Estimated by a model fitted to DFT

## Pm-3m AuZn(110) on Fm-3m Al(110)
surrogate r2SCAN+rVV10 results
work of separation: 2.3 J/m²

## Im-3m Fe(110) on P-6m2 MoP(10-11)
surrogate r2SCAN+rVV10 results
work of separation: 4.1 J/m²